| crystal | symmetry | functional | Poisson's ratio |
|---|---|---|---|
| Ca2RhSc3 intermetallic | P6_3/mmc, hexagonal | ML-r²SCAN | 0.314 |
| C14H18N2O5Zn | C2/c | ML-r2SCAN+rVV10 | 0.323 |
| Hf2Ni2Al intermetallic | P4/mbm, tetragonal | ML-r²SCAN | 0.305 |
| C2H13NO12Se2U | P-1, triclinic | ML-r2SCAN+rVV10 | 0.290 |
| Ni2LaInSe4 (nickel lanthanum indium selenide) | P2/m, monoclinic | ML-r2SCAN+rVV10 | 0.306 |
| MgAg6Sn intermetallic | P4/mmm, tetragonal | ML-r²SCAN | 0.380 |
| La2As | I4/mmm | ML-r2SCAN+rVV10 | 0.265 |
| BaCu2Al9 intermetallic | P6/mmm, hexagonal | ML-r²SCAN | 0.279 |
| HfTi2Si | Cmcm | ML-r²SCAN | 0.260 |
| Y2PtSb (yttrium platinum antimonide) | Amm2, orthorhombic | ML-r²SCAN | 0.282 |
| Co3Se8 (cobalt selenide) | P321, trigonal | ML-r²SCAN | 0.218 |
| TbNiZn intermetallic | Pnma, orthorhombic | ML-r²SCAN | 0.359 |
| LaZnGe2 (lanthanum zinc germanide) | Cmcm, orthorhombic | ML-r²SCAN | 0.293 |
| Ca2MgMnO6 (calcium magnesium manganese oxide) | P2_1/c, monoclinic | ML-r²SCAN | 0.266 |
| Ba7Al4InGa7Au | Amm2, orthorhombic | ML-r²SCAN | 0.243 |
| Y3NbRu4 intermetallic | P2, monoclinic | ML-r²SCAN | 0.319 |
| CaMg4Ga intermetallic | Pmma, orthorhombic | ML-r²SCAN | 0.236 |
| Zr3Nb6FeGeC9 | P4/nmm | ML-r²SCAN | 0.232 |
| Cu5InGe (copper indium germanide) | P4/mmm, tetragonal | ML-r²SCAN | 0.359 |
| Mg3ScP2C | P3m1, trigonal | ML-r²SCAN | 0.288 |
| Mn9Zn2In4O3 (manganese zinc indium oxide) | Pmc2_1, orthorhombic | ML-r²SCAN | 0.267 |
| Nb2IrGa3 intermetallic | P6_3/mmc, hexagonal | ML-r²SCAN | 0.293 |
| Zn2Rh4GaGe3 (zinc rhodium gallium germanide) | P-42m, tetragonal | ML-r²SCAN | 0.389 |
| Ta4BPd2S3 | R3m, rhombohedral | ML-r²SCAN | 0.324 |